Learned estimates of DFT results for materials that may not exist (not simulated directly)

Cu₂AgZr₂ (P4/mbm) / ML-DFT-r2SCAN / shear sound velocity 2.5 km s⁻¹
SnAlCr₆ (P4/mmm) / ML-DFT-r2SCAN / shear sound velocity 3.5 km s⁻¹
Re₂VCuO₈ (C2/c) / ML-DFT-r2SCAN / shear sound velocity 3.0 km s⁻¹
HfLu₂O₄S (R3̄m) / ML-DFT-r2SCAN / shear sound velocity 2.8 km s⁻¹
BaTiCuS₄ (Imma) / ML-DFT-r2SCAN / shear sound velocity 2.3 km s⁻¹
Ta4Ga3Cu3Ni3Ag4 (P1) / ML-DFT-r2SCAN / shear sound velocity 2.2 km s⁻¹
Sr3Ru4Zn4 (I-43m) / ML-DFT-r2SCAN / shear sound velocity 2.4 km s⁻¹
CuNi₂P₂O₈ (P1̄) / ML-r2SCAN+U / shear sound velocity 3.5 km s⁻¹
ScFeCaO₄ (Pmc2₁) / ML-r2SCAN+U / shear sound velocity 4.5 km s⁻¹
Ga₉Rh₂Dy₃ (P3̄m1) / ML-DFT-r2SCAN / shear sound velocity 2.6 km s⁻¹
Ru₃Ir₂Ni₃Ta₃Mg (Pnn2) / ML-DFT-r2SCAN / shear sound velocity 2.7 km s⁻¹
Rh₄Ge₃Cd (Pm) / ML-DFT-r2SCAN / shear sound velocity 2.4 km s⁻¹
La₃P₃S₄O₈ (Imm2) / ML-DFT-r2SCAN / shear sound velocity 2.7 km s⁻¹
Ga₂Ni₂Ge (P3̄m1) / ML-DFT-r2SCAN / shear sound velocity 2.8 km s⁻¹
Ba₉Zn₂As₂Pt₃ (P2₁/m) / ML-r2SCAN+rVV10 / shear sound velocity 1.3 km s⁻¹
Ir₃MoLa₂Si₄ (P4̄m2) / ML-DFT-r2SCAN / shear sound velocity 2.6 km s⁻¹
Sn₃IrLa (Pmn2₁) / ML-DFT-r2SCAN / shear sound velocity 2.0 km s⁻¹
Au₉Pd₈Cu₄In₃Ba₆ (P4̄m2) / ML-DFT-r2SCAN / shear sound velocity 1.4 km s⁻¹
WSc₆O₁₂ (R3̄) / ML-DFT-r2SCAN / shear sound velocity 4.1 km s⁻¹
SnMgAg₂Te₄ (I4̄) / ML-r2SCAN+rVV10 / shear sound velocity 1.5 km s⁻¹
Tc₃Np₂Sb₄ (P2₁/c) / ML-DFT-r2SCAN / shear sound velocity 2.3 km s⁻¹
Zn₂AuZr₂ (P4/mbm) / ML-DFT-r2SCAN / shear sound velocity 2.5 km s⁻¹
BaBi (P63/mmc) / ML-r2SCAN+rVV10 / shear sound velocity 1.5 km s⁻¹
Pt₂LuO₄ (P4₁22) / ML-DFT-r2SCAN / shear sound velocity 2.1 km s⁻¹
ReTaO₆ (P2₁/m) / ML-DFT-r2SCAN / shear sound velocity 2.6 km s⁻¹
GaPSeS₃ (P1̄) / ML-DFT-r2SCAN / shear sound velocity 2.0 km s⁻¹
ZnAs₄O₁₁ (P1̄) / ML-DFT-r2SCAN / shear sound velocity 3.6 km s⁻¹
Ba4Yb3Rh (P4/mmm) / ML-DFT-r2SCAN / shear sound velocity 1.3 km s⁻¹
Zr3SnSb2 (P63/mmc) / ML-DFT-r2SCAN / shear sound velocity 2.6 km s⁻¹
Al₄CuZnY₂ (P2₁2₁2) / ML-DFT-r2SCAN / shear sound velocity 3.6 km s⁻¹
Mn3CrSe6 (R3) / ML-DFT-r2SCAN / shear sound velocity 2.2 km s⁻¹
Mn2Co2Ni2PdAl (P-4m2) / ML-DFT-r2SCAN / shear sound velocity 3.4 km s⁻¹